Machine-learning estimates, not calculations

La (001) deposited on Mo2C (110) (ζ-Fe2N structure)
functional: ML-r²SCAN+rVV10
remark: this method has passed no lab check, and failed one on pairs that react
interface separation energy: 3.13 J/m²

Au (111) deposited on In2O3 (11−20) (corundum structure)
functional: ML-r²SCAN+rVV10
remark: this method failed a lab check: a work of adhesion's change between two substrates
interface separation energy: 0.98 J/m²

rhombohedral KLaO2 (0001)/rhombohedral CsICl2 (11-20) interface
functional: ML-r²SCAN+rVV10
work of separation per unit area: 0.49 J/m²

tetragonal Ta2Ni (211)/cubic Ca (111) interface
functional: ML-r²SCAN+rVV10
work of separation per unit area: 2.36 J/m²

cubic CoSi (100)/monoclinic Ag2SiS3 (001) interface
functional: ML-r²SCAN+rVV10
remark: this method failed a lab check: work of separation
work of separation per unit area: 1.06 J/m²

W (110) [Im-3m]/orthorhombic K2SO4 (001) interface
functional: ML-r²SCAN+rVV10
remark: this method failed a lab check: work of separation
work of separation per unit area: 0.44 J/m²

tetragonal Pd4Se (100)/orthorhombic Cu3Al (100) interface
functional: ML-r²SCAN+rVV10
work of separation per unit area: 3.6 J/m²

Rh (001) deposited on Re-terminated ReB2 (0001) (rhenium diboride structure)
functional: ML-r²SCAN+rVV10
remark: this method has passed no lab check, and failed one on pairs that react
interface separation energy: 6.05 J/m²

TiSi2 (001) [Cmcm]/tetragonal Mo2B (101) interface
functional: ML-r²SCAN+rVV10
work of separation per unit area: 3.95 J/m²

tetragonal Ir3Si (001)/cubic Ta3Al2C (100) interface
functional: ML-r²SCAN+rVV10
work of separation per unit area: 6.1 J/m²

rhombohedral PdCoO2 (01-12)/rhombohedral Ag3AsS3 (11-20) interface
functional: ML-r²SCAN+rVV10
remark: this method failed a lab check: work of separation
work of separation per unit area: 1.16 J/m²

tetragonal MgF2 (100)/tetragonal HfGeO4 (001) interface
functional: ML-r²SCAN+rVV10
work of separation per unit area: 0.92 J/m²